Surrogate-model predictions

monoclinic ZrO2 (P21/c), Zr–Sr defect pair (Zr_i–Sr_Zr) by ML-predicted HSE06 => pairing energy (positive if bound) for neutral pair from neutral constituents 7.45 eV
cubic BAs, As–Al defect pair (AsB–AlB) by estimated HSE06 (remark: shallow levels aren't counted) => trap level Et − Ev (2+/+) 0.83 eV
beta-Si3N4 (P63/m), Ag on Si's site next to B on Si's site by ML-HSE06 (remark: shallow levels aren't counted) => trap level Et − Ev (+/0) 0.04 eV
alpha-Al2O3 (R-3c), Be on Al's site next to interstitial Cl by ML-HSE06 => pairing energy (positive if bound) for Be_Al⁻ + Cl_i⁺ -> (Be_Al-Cl_i)⁰ 1.55 eV
cubic Y2O3 (Ia-3), Sc–N defect pair (ScY–NO) by ML-estimated HSE06 => pairing energy (positive if bound) for N_O⁴⁺ + Sc_Y⁰ -> (N_O-Sc_Y)⁴⁺ 0.69 eV
3C-SiC, diffusion of the Cl_Si-Vac_Si complex, neutral by surrogate r²SCAN => migration barrier 4.63 eV
cubic diamond (C), Zr–B defect pair (ZrC–BC) by ML-predicted HSE06 (remark: shallow levels aren't counted) => acceptor ionization energy (0/-) 3.11 eV
zinc-blende GaAs, vacancy–Ti defect pair (VAs–TiGa) by ML-HSE06 => pairing energy (positive if bound) for Ti_Ga⁰ + Vac_As⁻ -> (Ti_Ga-Vac_As)⁻ 0.76 eV
B4 ZnO, vacancy–Be defect pair (VZn–BeZn) by ML-HSE06 (remark: shallow levels aren't counted) => acceptor ionization energy (0/-) 0.77 eV
2H-WS2 (P63/mmc), C on S's site next to In on W's site by ML-estimated HSE06 (remark: shallow levels aren't counted) => trap level Et − Ev (-/2-) 0.59 eV
ordered Hf0.5Zr0.5O2 (Pc), Mg–As defect pair (MgHf–AsHf), modeled as an ordered alloy by ML-HSE06 => pairing energy (positive if bound) for As_Hf⁺ + Mg_Hf²⁻ -> (As_Hf-Mg_Hf)⁻ 0.61 eV
2H-WSe2 (P63/mmc), Ca on W's site next to Cl on Se's site by surrogate HSE06 (remark: shallow levels aren't counted) => acceptor ionization energy (0/-) 0.37 eV
quartz (SiO2) (P3221), K–Cu defect pair (K_i–Cu_Si) by estimated HSE06 (remark: shallow levels aren't counted) => donor ionization energy (+/0) 7.15 eV
bixbyite In2O3 (Ia-3), Ta on In's site next to Ta on In's site by estimated HSE06 => pairing energy (positive if bound) for Ta_In²⁺ + Ta_In²⁺ -> (Ta_In-Ta_In)⁴⁺ -1.13 eV
β-Ga2O3 (C2/m), N on O's site next to interstitial Ni by surrogate HSE06 => pairing energy (positive if bound) for Fermi level at the host's own trapped hole's level -2.85 eV
h-BN (P63/mmc), H–F defect pair (H_i–F_N) by estimated HSE06 => pairing energy (positive if bound) for Fermi energy at the conduction band edge 0.65 eV
diamond cubic Si (Fd-3m), Al on Si's site next to Pd on Si's site by ML-estimated HSE06 => pairing energy (positive if bound) for Al_Si⁻ + Pd_Si²⁺ -> (Al_Si-Pd_Si)⁺ 1.25 eV
monoclinic HfO2, Na–Se defect pair (Na_i–Se_O) by ML-estimated HSE06 => pairing energy (positive if bound) for Se_O⁰ + Na_i⁺ -> (Se_O-Na_i)⁺ 0.16 eV
diamond-cubic Ge, W–Ti defect pair (WGe–TiGe) by ML-estimated HSE06 => pairing energy (positive if bound) for Ti_Ge⁰ + W_Ge⁰ -> (Ti_Ge-W_Ge)⁰ 0.35 eV
zinc-blende GaP (F-43m), W–Fe defect pair (WGa–FeGa) by ML-predicted HSE06 (remark: shallow levels aren't counted) => trap level Et − Ev (2+/+) 0.29 eV
CuAu-I ordered In0.5Ga0.5As, Cu–P defect pair (Cu_i–P_In), modeled as an ordered alloy by surrogate HSE06 => pairing energy (positive if bound) for P_In⁰ + Cu_i⁺ -> (P_In-Cu_i)⁺ 0.57 eV
MgO (Fm-3m), Ni–Ni defect pair (Ni_i–Ni_i) by estimated HSE06 => pairing energy (positive if bound) for Ni_i⁺ + Ni_i²⁺ -> (Ni_i-Ni_i)³⁺ -0.72 eV
2H-AlN, vacancy–Re defect pair (VN–ReAl) by estimated HSE06 (remark: shallow levels aren't counted) => acceptor ionization energy (0/-) 4.2 eV
InGaZnO4 (P2/m), Ti–B defect pair (TiIn–BIn), modeled as an ordered alloy by ML-HSE06 => pairing energy (positive if bound) for B_In⁰ + Ti_In⁺ -> (B_In-Ti_In)⁺ 0.16 eV
C-type Sc2O3, Sn–B defect pair (SnSc–BSc) by ML-estimated HSE06 => pairing energy (positive if bound) for B_Sc²⁺ + Sn_Sc⁺ -> (B_Sc-Sn_Sc)³⁺ -0.15 eV
rhombohedral LaAlO3, O–Ba defect pair (OLa–BaLa) by surrogate HSE06 (remark: shallow levels aren't counted) => trap depth Ec − Et (4-/5-) 0.61 eV
wurtzite GaN (P63mc), interstitial Ga next to interstitial Ga by surrogate HSE06 => pairing energy (positive if bound) for Ga_i⁺ + Ga_i⁺ -> (Ga_i-Ga_i)²⁺ 0.58 eV
rutile (TiO2), Re–Mg defect pair (ReTi–MgTi) by ML-HSE06 => pairing energy (positive if bound) for Fermi energy at mid-gap 0.51 eV
wurtzite BeO (P63mc), As on O's site next to a vacancy of Be by ML-predicted HSE06 (remark: shallow levels aren't counted) => trap level Et − Ev (-/2-) 5.08 eV
rutile SnO2 (P42/mnm), Sc–Na defect pair (ScSn–NaSn) by ML-HSE06 (remark: shallow levels aren't counted) => trap depth Ec − Et (3-/4-) 0.19 eV
Cu2O (Pn-3m), Sb migration by the interstitial mechanism, cuprite, charge +1 by estimated r²SCAN => migration barrier 0.49 eV
CaF2 (Fm-3m), O on F's site next to Zr on Ca's site by estimated HSE06 (remark: shallow levels aren't counted) => trap level Et − Ev (2+/+) 2.4 eV